TaAuAl in P4/nmm, (112) surface | ML-r2SCAN meta-GGA | WF: 4.43 eV
Ti4O in I4/mmm, (112) surface | ML-r2SCAN meta-GGA | WF: 3.96 eV
cubic OsBe4Ge in #216, (110) slab | ML-r2SCAN meta-GGA | WF: 4.64 eV
monoclinic Au3GeP7 in #11, (10-3) slab | ML-r2SCAN meta-GGA | WF: 5.09 eV